Estimated by a model fitted to DFT

ML-estimated r²SCAN+rVV10 predicts that the hexagonal Ti2GaC(0001)/orthorhombic BaAg2(121) interface has an ideal work of separation (W_sep) of 2.2 J/m2.

ML-estimated r²SCAN+rVV10 gives Fddd TiGe2(111) on Pnma SrCO3(001) (remark: this method failed a lab check: work of separation) an ideal work of separation (W_sep) of 0.36 J/m2.